# Estimates from a network trained on simulations for possibly hypothetical materials (not first-principles results)

ML-r2SCAN predicts that the (311) surface plane of Si₆Ge₂Ir₄OsC₃ in Fm-3m has a work function of 4.88 eV. an ML model of the study of adsorption in HSE06+D4 (starting from r²SCAN's structures) predicts that the (131) surface plane of TaRh₆Pt₅ in Cmmm has a HSE06-D4 Ead of H of -0.92 eV. ML-r²SCAN+rVV10 with HSE06 band edges predicts that monolayer phosphorene on TaN(110) (remark: this method failed a lab check) has an n-SBH of 0.57 eV. ML-r2SCAN gives Th and Cr on each other's sites in ThVCr₂Si₂ in Pcca (charge: 0) a ΔE for site exchange of a nearby atom pair of 2.71 eV. ML-r²SCAN+rVV10 with HSE06 band edges predicts that a Pm-3m VTc(100)/Pnma LaAsTe(101) Schottky contact (remark: this method failed a lab check) has an n-SBH of 0.16 eV. ML-r2SCAN predicts that NbIn in Pnma has a formation energy per atom of 0.04 eV atom⁻¹. ML-r²SCAN+rVV10 gives Fe(110)/TaN-terminated Ta₂N(11−21) (ε-Fe2N type) (remark: this method failed a lab check) a work of separation W_sep of 4.28 J/m2. ML-r²SCAN with HSE06 band edges gives K vacancy in K2CN2 in I4/mmm (remark: further charges may be stable) an ε(0/-) − Ev of 1.09 eV.